Estimated by a model fitted to DFT

Compound; Symmetry; System; Theory; Remark; Result
bulk hexagonal BN; -; Na substituting for B next to Na in place of one B atom; surrogate HSE06; -; complex binding energy for total charge -1 2.46 eV
β-Si3N4; -; first-neighbour pair formed by Ti on the Si sublattice and the As_N substitutional defect; ML-HSE06; -; complex binding energy, As_N(+1) + Ti_Si(0) → As_N–Ti_Si(+1) 0.46 eV
diamond (C); -; P_C substitution paired with interstitial Be; surrogate HSE06; shallow levels aren't counted; energy of the 0/-1 transition above the valence band top 5.11 eV
CdTe; -; Ta_int, q = +3, zinc-blende; ML-HSE06; -; activation energy for migration 1.29 eV
alpha-quartz SiO2; -; interstitial Li directly beside the Li-on-Si substitution; ML-estimated HSE06; shallow levels aren't counted; 0/-1 thermodynamic level (from VBM) 2.56 eV
wurtzite GaN; -; lutetium replacing a gallium atom paired with a vacant gallium site; ML-estimated HSE06; -; binding energy for Lu_Ga(0) + v_Ga(-2) → Lu_Ga–v_Ga(-2) 0.51 eV
ZnSe; F-43m; interstitial Pd diffusion, zinc-blende, charge 0; ML-r2SCAN; -; migration enthalpy 0.43 eV
zinc-blende AlAs; -; single Fe atom replacing Al immediately neighbouring the F_As substitutional defect; ML-estimated HSE06; shallow levels aren't counted; 0/-1 charge-state transition energy above the VBM 1.37 eV